Estimates, from a fitted model

Columns: ML-estimated C_12 [GPa]; ML-estimated melting point [K]
Zn₆Rb₂O₇ 71 1500
Ca₇As₂I₈ 11 1400
Im3̄m Nb₀.₄₄Mo₀.₅₆ 150 2500
Zn₀.₇₄Fe₀.₁₈Mg₀.₀₇₆₈Sr₀.₀₀₃₂Al₂O₄ 170 2000
Zr₂Sc₂O₇ 110 2400
MgKI₃ 11 720
MoCoV₃ 140 1800
BiNaRb₂Cl₆ 12 840